Surrogate-model predictions

1. zinc-blende ZnS (F-43m), Ba on Zn's site next to Cl on S's site: ML-predicted HSE06 E_bind (neutral defects, positive if bound) 0.28 eV
2. hexagonal BN, B-site Ge complexed with B-site Sn: ML-predicted HSE06 (remark: shallow levels aren't counted) (0/+) thermodynamic transition level above the valence band edge 2.23 eV
3. β-Ga2O3 (C2/m), Ga-site La complexed with O-site Si: ML-predicted HSE06 E_bind (neutral defects, positive if bound) 0.07 eV
4. hexagonal La2O3 (P-3m1), La-site W complexed with La-site Zr: surrogate HSE06 E_bind (neutral defects, positive if bound) 0.73 eV
5. monoclinic ZrO2 (P21/c), interstitial Cr next to interstitial N: ML-estimated HSE06 (remark: shallow levels aren't counted) (4+/5+) thermodynamic transition level above the valence band edge 1.36 eV
6. wurtzite AlN (P63mc), aluminum divacancy: surrogate HSE06 E_bind (neutral defects, positive if bound) 0.84 eV
7. diamond cubic Si (Fd-3m), Ni interstitial complexed with the vanadium interstitial: ML-estimated HSE06 E_bind (EF at the VBM, positive if bound) 0.19 eV
8. cubic Y2O3 (Ia-3), Mo on Y's site next to Zr on Y's site: ML-predicted HSE06 E_bind (Mo(Y)^{0} + Zr(Y)^{+} → (Mo(Y)–Zr(Y))^{+}, positive if bound) 0.18 eV
9. wurtzite GaN, Cu interstitial complexed with the Li interstitial: ML-predicted HSE06 E_bind (Cu(i)^{+} + Li(i)^{+} → (Cu(i)–Li(i))^{2+}, positive if bound) -0.14 eV
10. cubic diamond (C), Na substitutional complexed with the F interstitial: ML-predicted HSE06 E_bind (Na(C)^{-} + F(i)^{-} → (Na(C)–F(i))^{2-}, positive if bound) 1.96 eV
11. HfO2 (Pca21), Ca on Hf's site next to N on O's site: ML-estimated HSE06 E_bind (Ca(Hf)^{0} + N(O)^{3+} → (Ca(Hf)–N(O))^{3+}, positive if bound) 2.43 eV
12. 4H-SiC, Si-site Be complexed with the N interstitial: ML-HSE06 E_bind (Be(Si)^{0} + N(i)^{2+} → (Be(Si)–N(i))^{2+}, positive if bound) 3.29 eV
13. rutile SnO2, O-vacancy-assisted migration of O-site Te, +2 charge state: ML-predicted HSE06 migration barrier 2.71 eV
14. rhombohedral LaAlO3 (R-3c), Mn on La's site next to Ti on Al's site: surrogate HSE06 E_bind (neutral defects, positive if bound) 2.39 eV
15. zinc-blende AlAs, Au interstitial migration, +1 charge state: ML-estimated r2SCAN migration barrier 0.44 eV
16. zinc-blende CdTe (F-43m), Cd-site Ga complexed with Cd-site W: ML-HSE06 E_bind (EF at the CBM, positive if bound) 0.1 eV
17. alpha-Al2O3 (R-3c), Ca on Al's site next to Li on Al's site: surrogate HSE06 E_bind (Ca(Al)^{0} + Li(Al)^{+} → (Ca(Al)–Li(Al))^{+}, positive if bound) 1.4 eV
18. B4 ZnO, Zn-site Ga complexed with Zn-site Zr: ML-predicted HSE06 E_bind (EF at the CBM, positive if bound) -0.87 eV
19. zinc-blende Si0.5Ge0.5 (F-43m), Ge-site N complexed with the F interstitial, ordered alloy structure: estimated HSE06 E_bind (EF at midgap, positive if bound) 1.18 eV
20. α-Ge, In substitutional complexed with the Mn interstitial: ML-HSE06 (remark: shallow levels aren't counted) (0/+) thermodynamic transition level above the valence band edge 0.55 eV
21. wurtzite BeO, Be-site Ba complexed with Be-site La: estimated HSE06 E_bind (neutral defects, positive if bound) 0.79 eV
22. tetragonal HfSiO4 (I41/amd), Hf-site Ga complexed with O-site S: ML-HSE06 (remark: shallow levels aren't counted) (3-/-) thermodynamic transition level below the conduction band edge 0.69 eV
23. 2H-MoS2 (P63/mmc), C interstitial complexed with the H interstitial: ML-predicted HSE06 E_bind (C(i)^{0} + H(i)^{-} → (C(i)–H(i))^{-}, positive if bound) 2.17 eV
24. β-Si3N4 (P63/m), P on N's site next to Y on Si's site: estimated HSE06 E_bind (P(N)^{+} + Y(Si)^{0} → (P(N)–Y(Si))^{+}, positive if bound) 2.03 eV